Approximate values from a learned model for possibly hypothetical materials (not simulated directly)

Q: What does ML-r²SCAN give for a neutral Te vacancy in YbTe3O8 [P-1] (Te-rich)?
A: The net moment change is 0.1 μB.

Task: estimate the ML-r²SCAN result for Vac_Ga⁰ in orthorhombic Ga2Nb4YGe3P [Amm2] (Ga-rich).
Answer: net moment change 0.0 μB

Task: estimate the ML-r²SCAN+rVV10 result for a neutral S vacancy in In4S3 [Pnnm] (S-rich).
Answer: net moment change 0.0 μB

Q: What does ML-r²SCAN give for a neutral Ni vacancy in BaNiIrSn2 [P4/nmm] (Ni-rich)?
A: The net moment change is 0.0 μB.

Q: What does ML-r²SCAN give for Vac_S⁰ in orthorhombic BeCu2SiS4 [Pmn21] (S-rich)?
A: The net moment change is 0.0 μB.

Q: What does ML-r²SCAN give for Vac_Hg⁰ in monoclinic Hg2Sn3Dy3Cs [Pm] (Hg-rich) (remark: 4f moments left out)?
A: The net moment change is 0.0 μB.

Task: estimate the ML-r²SCAN result for Vac_O⁰ in hexagonal RbGe3NbO9 [P-6c2] (O-rich).
Answer: net moment change 0.0 μB

Task: estimate the ML-r²SCAN result for Vac_Ir⁰ in tetragonal ZnIr5Ge2B2 [P4/mbm] (Ir-rich).
Answer: net moment change 0.0 μB

Q: What does ML-r²SCAN+rVV10 give for a neutral Ba vacancy in Ba2Nd2Cd5SeS9 [P21] (Ba-rich) (remark: 4f moments left out)?
A: The net moment change is 0.0 μB.

Q: What does ML-r²SCAN give for Vac_N⁰ in orthorhombic W2BN [Cmcm] (N-rich)?
A: The net moment change is 0.0 μB.

Q: What does ML-r²SCAN give for a neutral Ga vacancy in Fe2SnGa [I4mm] (Ga-rich)?
A: The net moment change is 0.4 μB.

Task: estimate the ML-r²SCAN result for Vac_Cu⁰ in tetragonal BiCu [I4/mcm] (Cu-rich).
Answer: net moment change 0.0 μB